{"formula": "amorphous Te43Ge29Mo28 oxide", "xc": "ML-r²SCAN+rVV10", "remark": "a learned potential made the glass", "material density [g/cm3]": 5.08}